Estimated by a model fitted to DFT

Calculations on interstitial C next to interstitial Mn in wurtzite GaN in P63mc with ML-predicted HSE06 yield a binding energy at E_F = the conduction band's bottom of 1.65 eV.
With ML-predicted r2SCAN, we obtain for the -5 state of substitutional Al on the Zr sublattice diffusing with a Zr vacancy in ZrO2 in P21/c (monoclinic) a migration energy of 2.09 eV.
With estimated HSE06, we obtain for the Ni_i defect immediately neighbouring an empty Si lattice site in 3C-SiC in F-43m (remark: shallow levels aren't counted) a 0/-1 charge-state transition energy above the VBM of 1.55 eV.
With surrogate HSE06, we obtain for B_Si bound to a nearest-neighbour Si vacancy with charge +1 in Si in Fd-3m (diamond-cubic) a migration barrier of 2.13 eV.
Calculations on an interstitial Cu atom next to substitutional Ti on the Hf site in o-HfO2 in Pca21 with estimated HSE06 (remark: shallow levels aren't counted) yield a ε(-1/-2) above the valence band maximum of 5.31 eV.
With ML-estimated HSE06, we obtain for the 1NN complex of a vacant O site with the N interstitial in alpha-quartz SiO2 in P3221 (remark: shallow levels aren't counted) a transition level for +1/0 relative to the VBM of 4.25 eV.
Calculations on a single N atom replacing O as a nearest neighbour of Li occupying one Al site in alpha-Al2O3 in R-3c with surrogate HSE06 (remark: shallow levels aren't counted) yield a transition level above valence band (+4/+3) of 0.79 eV.
With surrogate HSE06, we obtain for a single N atom replacing O and Mn substituting for Zn side by side in wurtzite ZnO (remark: shallow levels aren't counted) a E(+2/+1) − E_VBM of 0.47 eV.